Machine-learning estimates, not calculations

[ML-r2SCAN+rVV10] scandium monoselenide (100)/potassium zinc fluoride (110) (remark: this method failed a lab check: work of separation): ideal work of separation = 1.3 J/m2
[ML-r2SCAN+rVV10] Pm-3m LiTl(100) on Fd-3m ZnAl2S4(110) (remark: this method failed a lab check: work of separation): ideal work of separation = 1 J/m2
[ML-r2SCAN+rVV10] TmMg(100)/LaRu2(110): ideal work of separation = 3.5 J/m2
[ML-r2SCAN+rVV10] mercuric fluoride (110)/manganese(II) fluoride (100): ideal work of separation = 0.7 J/m2
[ML-r2SCAN+rVV10] TiAlN2(001) [rock salt (100)]/Zr3Te(100): ideal work of separation = 2.4 J/m2
[ML-r2SCAN+rVV10] P21/c MoO2(100) on I41md TaAs(001): ideal work of separation = 3.2 J/m2
[ML-r2SCAN+rVV10] CaMg2As2(0001)/indium phosphide (111)B: ideal work of separation = 1.3 J/m2
[ML-r2SCAN+rVV10] Ge2ON2(110)/SrCaSn(001): ideal work of separation = 2.1 J/m2
[ML-r2SCAN+rVV10] lanthanum nitride (100)/lithium chloride (100): ideal work of separation = 0.8 J/m2
[ML-r2SCAN+rVV10] iridium(100)/HfMo2(111): ideal work of separation = 6.7 J/m2
[ML-r2SCAN+rVV10] tantalum disilicide (10-10)/trigonal silica(01-11) (remark: this method failed a lab check: work of separation): ideal work of separation = 2.3 J/m2
[ML-r2SCAN+rVV10] Pt5Se4(001)/PdGa(100): ideal work of separation = 1.5 J/m2